formula & theory & remark & electron barrier [eV] \\
\hline
ScB$_2$/Ge(001) Schottky junction & ML-r²SCAN with HSE06 band edges & this method failed a lab check & 0.41 \\
ZrCu5 on InAlAs2(110) & ML-r²SCAN with HSE06 band edges & this method failed a lab check & 0.40 \\
ScAs on N-terminated diamond(110) & ML-r²SCAN with HSE06 band edges & this method failed a lab check & 2.75 \\
Ta$_3$Sn/β-Ga$_2$O$_3$(001) Schottky junction & ML-r²SCAN with HSE06 band edges & this method failed a lab check & 0.17 \\
LaIr$_5$/F-terminated diamond(110) Schottky junction & ML-r²SCAN with HSE06 band edges & this method failed a lab check & 0.72 \\
YNi/Ge(110) Schottky junction & ML-r²SCAN with HSE06 band edges & this method failed a lab check & 0.55 \\
Ni$_2$Si/ZnO(0001) Schottky junction & ML-r²SCAN with HSE06 band edges & this method failed a lab check & -0.69 \\
HfGe2 on β-Ga2O3(001) & ML-r²SCAN with HSE06 band edges & this method failed a lab check & -0.04 \\
Gd3Si5 on 6H-SiC(000-1) & ML-r²SCAN with HSE06 band edges & this method failed a lab check; 4f levels left out & 2.06 \\
PdCu3 on SiGe(001) & ML-r²SCAN with HSE06 band edges & this method failed a lab check & 0.70 \\
Cr$_3$Ga/α-Ga$_2$O$_3$(11-20) Schottky junction & ML-r²SCAN with HSE06 band edges & this method failed a lab check & 0.59 \\
TiRe/Si(111) Schottky junction, with interfacial Se & ML-r²SCAN with HSE06 band edges & this method failed a lab check & 0.32 \\
VNi3 on SiGe(001) & ML-r²SCAN with HSE06 band edges & this method failed a lab check & 0.68 \\
V$_3$Ge/GaSb(001) Schottky junction & ML-r²SCAN with HSE06 band edges & this method failed a lab check & 0.50 \\
CuZn on CdTe(001) & ML-r²SCAN with HSE06 band edges & this method failed a lab check & 0.34 \\
CuGa2 on GaN(000-1) & ML-r²SCAN with HSE06 band edges & this method failed a lab check & 0.68 \\
ScPt/ZnO(0001) Schottky junction & ML-r²SCAN with HSE06 band edges & this method failed a lab check & -0.63 \\
RuSb/6H-SiC(0001) Schottky junction & ML-r²SCAN with HSE06 band edges & this method failed a lab check & 0.79 \\
Zr$_2$Si/diamond(110) Schottky junction & ML-r²SCAN with HSE06 band edges & this method failed a lab check & 4.29 \\
Hf/O-terminated diamond(001) Schottky junction & ML-r²SCAN with HSE06 band edges & this method failed a lab check & 3.00 \\
Zr$_5$Pb$_3$/α-Ga$_2$O$_3$(0001) Schottky junction & ML-r²SCAN with HSE06 band edges & this method failed a lab check & 0.01 \\
CrSi on AlGaN2(0001) & ML-r²SCAN with HSE06 band edges & this method failed a lab check & 1.75 \\
Pd$_2$Si/AlGaN$_2$(0001) Schottky junction & ML-r²SCAN with HSE06 band edges & this method failed a lab check & 1.95 \\
NbH2 on H-terminated diamond(001) & ML-r²SCAN with HSE06 band edges & this method failed a lab check & 4.91 \\
NbPtSi/4H-SiC(0001) Schottky junction & ML-r²SCAN with HSE06 band edges & this method failed a lab check & 1.58 \\
Fe$_3$Ge/Si(111) Schottky junction & ML-r²SCAN with HSE06 band edges & this method failed a lab check & 0.46 \\
LaNi$_3$/AlAs(110) Schottky junction & ML-r²SCAN with HSE06 band edges & this method failed a lab check & 0.72 \\
Pd$_5$In$_3$/ZnO(000-1) Schottky junction & ML-r²SCAN with HSE06 band edges & this method failed a lab check & 0.44 \\
BePd on GaN(10-10) & ML-r²SCAN with HSE06 band edges & this method failed a lab check & 1.02 \\
BaGe6 on ZnO(0001) & ML-r²SCAN with HSE06 band edges & this method failed a lab check & -0.90 \\
ScAg/InAlP$_2$(110) Schottky junction & ML-r²SCAN with HSE06 band edges & this method failed a lab check & 0.86 \\
WB on InAlAs2(110) & ML-r²SCAN with HSE06 band edges & this method failed a lab check & 0.33 \\